At the ML-r2SCAN+rVV10 level, monoclinic Bi4Mg2S5Te3 (space group Cm) shows a bulk modulus of 35 GPa.
At the ML-r2SCAN level, tetragonal HfZn5 (space group P-4m2) shows a bulk modulus of 109 GPa.
At the ML-r2SCAN with HSE06's shift level, amorphous Ca42Sn40Si18 oxide (remark: a learned potential made the glass; this method failed a lab check) shows a predicted Tauc gap of 3.7 eV.
At the ML-r2SCAN+rVV10 with HSE06 band edges level, I4/mcm SrS2(001) on P63/mmc MoSe2(0001), fit 2 shows a hole barrier from SrS2 into MoSe2 of -1.0 eV.
According to ML-r2SCAN with HSE06's shift, amorphous Si78Y13Sr9 oxide (remark: a learned potential made the glass; this method failed a lab check) has a predicted Tauc gap of 6.7 eV.
According to ML-r2SCAN+rVV10, WB2(0001) [P6_3/mmc]/Rb2PaF7(001) [C2/c], fit 2 (remark: this method failed a lab check) has a work of separation of 1.1 J/m^2.
At the ML-r2SCAN level, cubic Nb3Si (space group Pm-3n) (remark: without LO-TO splitting) shows a highest Γ-point phonon frequency of 277 cm^-1.
At the ML-PBEsol level, the trigonal Ga2NbSc3(10-13) surface (space group P-3m1) shows a workfunction of 3.6 eV.